Estimates for ideal, clean interfaces

Within estimated r²SCAN+rVV10, WC (10-10) on Cu2CdGeTe4 (001) (remark: this method failed a lab check: work of separation) is found to have a work of separation per unit area of 1.11 J/m2. C2/m Ni3Sn4(001) on F-43m ZnTe(100) was studied in estimated r²SCAN+rVV10 (remark: this method failed a lab check: work of separation), where its work of separation per unit area equals 0.93 J/m2. Within estimated r²SCAN+rVV10, PdCu3 (110) on ZnF2 (101) (remark: this method failed a lab check: work of separation) is found to have a work of separation per unit area of 0.87 J/m2. Within estimated r²SCAN+rVV10, rhombohedral Ga2O3 (01-12) on tetragonal ZrO2 (001) is found to have a work of separation per unit area of 2.39 J/m2. Pm-3m CoAl(110) on Pmc21 InGaN2(100) [wurtzite (11-20)] was studied in estimated r²SCAN+rVV10 (remark: this method failed a lab check: work of separation), where its work of separation per unit area equals 2.27 J/m2. Within estimated r²SCAN+rVV10, cubic ZnS (110) on Sr2GeSe4 (100) is found to have a work of separation per unit area of 0.49 J/m2. Within estimated r²SCAN+rVV10, Pt (100) on FeB (210) is found to have a work of separation per unit area of 4.43 J/m2. CaSe (100) on SrCaGe (001) was studied in estimated r²SCAN+rVV10, where its work of separation per unit area equals 0.65 J/m2. Within estimated r²SCAN+rVV10, Fm-3m NbN(100) on P-3m1 MgCl2(0001) (remark: this method failed a lab check: work of separation) is found to have a work of separation per unit area of 0.38 J/m2. Zr9S2 (001) on CoSi (100) was studied in estimated r²SCAN+rVV10, where its work of separation per unit area equals 3.93 J/m2. Within estimated r²SCAN+rVV10, Ca (110) on Ti3B4 (001) is found to have a work of separation per unit area of 1.33 J/m2. Within estimated r²SCAN+rVV10, TiAl (101) bonded to Nb2C (01−11) (anti-CdI2 structure) (remark: this method has passed no lab check, and failed one on pairs that react) is found to have an interface separation energy of 3.75 J/m2. Pm-3m RuAl(100) on Cmcm ZrSi2(001) was studied in estimated r²SCAN+rVV10, where its work of separation per unit area equals 6.14 J/m2. Within estimated r²SCAN+rVV10, CsBr (110) on Cu2GeS3 (010) is found to have a work of separation per unit area of 0.32 J/m2. P4/nmm PaAs2(001) on R3m NiS(10-11) was studied in estimated r²SCAN+rVV10, where its work of separation per unit area equals 1.52 J/m2. Within estimated r²SCAN+rVV10, NiTe2 (0001) on OsP2 (001) (remark: this method failed a lab check: work of separation) is found to have a work of separation per unit area of 1.35 J/m2. TiNiSn (100) on SrTiO3 (100) was studied in estimated r²SCAN+rVV10, where its work of separation per unit area equals 1.75 J/m2. Th (110) on NiSi (111) was studied in estimated r²SCAN+rVV10, where its work of separation per unit area equals 3.39 J/m2. V2AlC (10-10) on LuRh2 (110) was studied in estimated r²SCAN+rVV10, where its work of separation per unit area equals 3.14 J/m2. Within estimated r²SCAN+rVV10, LaZn (110) on Ti2AlN (0001) is found to have a work of separation per unit area of 2.94 J/m2. Pd3Sn (100) on Co2FeAl (111) was studied in estimated r²SCAN+rVV10, where its work of separation per unit area equals 3.46 J/m2. Cr3C (001) on CoSn2 (100) was studied in estimated r²SCAN+rVV10, where its work of separation per unit area equals 3.68 J/m2. R-3m Sr3P2O8(0001) on P-3m1 MgO2H2(0001) was studied in estimated r²SCAN+rVV10, where its work of separation per unit area equals 1.02 J/m2. Within estimated r²SCAN+rVV10, KF (100) on Ba2In2O5 (100) is found to have a work of separation per unit area of 0.69 J/m2.